Properties predicted by machine learning.

Rh3InZn2 in P6/mmm
functional: ML-r²SCAN
ħω_p: 5.0 eV

Rb3Rh2H9 in P63/mmc
functional: ML-r²SCAN
estimated E_gap: 2.4 eV

film of Rh(001) on LiYF4(112)
functional: ML-r²SCAN+rVV10 with HSE06 band edges
Φ_Bn: 4.5 eV

Ag2HfTe3 in P43212
functional: ML-HSE
estimated E_gap: 1.2 eV